Machine-learning estimates, not calculations

ML-predicted HSE06 run on 3C-SiC (F-43m), P on Si's site next to Y on C's site finished: E_bind ((P_Si-Y_C)• from P_Si• + Y_C×, energy released on pairing) = 1.16 eV
ML-predicted HSE06 run on monoclinic hafnium oxide (P2₁/c), nearest-neighbor Cᵢ–K_Hf pair finished: E_bind (n-type limit, EF = Ec, energy released on pairing) = -1.06 eV
ML-estimated HSE06 run on h-boron nitride (P6₃/mmc), nearest-neighbor Kᵢ–Feᵢ pair finished: E_bind ((Feᵢ-Kᵢ)′ from Feᵢ× + Kᵢ′, energy released on pairing) = 2.74 eV
ML-predicted HSE06 run on gallium nitride (GaN), nearest-neighbor N_Ga–Hf_Ga pair finished: E_bind ((Hf_Ga-N_Ga)• from Hf_Ga• + N_Ga×, energy released on pairing) = 0.76 eV
surrogate HSE06 run on HZO (HfZrO₄) (Pc), nearest-neighbor P_Hf–C_Hf pair, chemically ordered alloy finished: E_bind ((C_Hf-P_Hf)′ from C_Hf× + P_Hf′, energy released on pairing) = 1.55 eV
ML-predicted HSE06 run on diamond cubic Si (Fd-3m), Pd on Si's site next to interstitial Cl finished: E_bind ((Pd_Si-Clᵢ)× from Pd_Si′ + Clᵢ•, energy released on pairing) = 1.25 eV
surrogate HSE06 run on gallium arsenide (GaAs), nearest-neighbor Zn_Ga–Sr_Ga pair finished: E_bind ((Sr_Ga-Zn_Ga)′′ from Sr_Ga′ + Zn_Ga′, energy released on pairing) = -0.23 eV
ML-HSE06 run on aluminum nitride (AlN), nearest-neighbor P_N–Ga_Al pair finished: E_bind ((Ga_Al-P_N)••• from Ga_Al× + P_N•••, energy released on pairing) = 0.43 eV
ML-predicted HSE06 run on zinc-blende InP (F-43m), O on P's site next to interstitial Na finished: E_bind (neutral defects, energy released on pairing) = 0.55 eV
ML-HSE06 run on beta-gallium oxide, nearest-neighbor Beᵢ–Mg_Ga pair finished: E_bind ((Mg_Ga-Beᵢ)• from Mg_Ga′ + Beᵢ••, energy released on pairing) = 1.16 eV